Estimated by a model fitted to DFT

compound	space group	system	method	remark	result
2H-MoS2	P63/mmc	Ta on Mo's site next to interstitial Cu	ML-estimated HSE06	-	complex binding energy for total charge 0 0.51 eV
ferroelectric orthorhombic HfO2	-	B substituting for Hf paired with Be on the Hf site	ML-estimated HSE06	shallow levels aren't counted	thermodynamic -1/-3 level above the valence band 1.86 eV
diamond cubic Si	Fd-3m	K_Si-S_Si pair	ML-predicted HSE06	-	energy lowering upon pairing, K_Si(0) + S_Si(+1) → K_Si–S_Si(+1) 2.59 eV
zinc-blende GaP	-	Co(i)^+2	estimated r2SCAN	-	migration enthalpy 0.65 eV
monoclinic ZrO2	P21/c	Ca on the Zr sublattice in the first coordination shell of Ba substituting for Zr	ML-predicted HSE06	-	binding energy, neutral complex from neutral partners 1.46 eV
α-quartz GeO2	-	Al on the Ge sublattice in the first coordination shell of substitutional Zn on the Ge site	ML-HSE06	shallow levels aren't counted	transition level above valence band (-2/-3) 3.86 eV
cubic Sc<sub>2</sub>O<sub>3</sub>	Ia-3	defect pair of vanadium in an interstitial position and C in an interstitial position	ML-estimated HSE06 hybrid DFT	shallow levels aren't counted	(2+/3+) defect level above the top of the valence band 2.45 eV
wurtzite ZnO	-	As_O-Be_i pair	ML-predicted HSE06	-	pair binding energy for a Fermi level at the conduction band's bottom 1.54 eV
wurtzite GaN	P63mc	nearest-neighbor pair of interstitial Na and La replacing a Ga atom	ML-estimated HSE06	-	binding energy (positive if they attract) (Fermi level at the conduction band's bottom) 0.18 eV
zinc-blende InP	-	C(In) diffusing via V(In) carrying total charge -2	ML-HSE06	-	diffusion barrier 3.21 eV
germanium	-	nearest-neighbor pair of a Cr interstitial and a Cl atom at an interstitial site	ML-estimated HSE06	-	reaction energy gain for Cl_i(0) + Cr_i(0) → Cl_i–Cr_i(0) 0.93 eV
ZnTe	-	Cr(i)(+1), zinc-blende	ML-predicted r2SCAN	-	migration energy 0.57 eV